At the ML-DFT (r2SCAN) level, orthorhombic Sc2AlSi3 (space group Fmmm, orthorhombic) shows a total DOS at the Fermi energy of 0.377 per eV per atom.
According to ML-r2SCAN+SOC, tetragonal Rb3AuGe4 (space group I41md, tetragonal) has a coefficient α of the linear-in-k spin splitting in the conduction band of 0.1287 eV Å.
According to ML-r2SCAN+rVV10 shifted to the HSE06 gap, monoclinic NaLa5Mg4W4O24 (space group Pm, monoclinic) has a Δn(589 nm) of 0.047.
At the ML-r2SCAN+rVV10 level, orthorhombic ordered BaTe0.5S0.5 (space group Pmc21, orthorhombic) shows an average phonon wavenumber of 105 cm-1.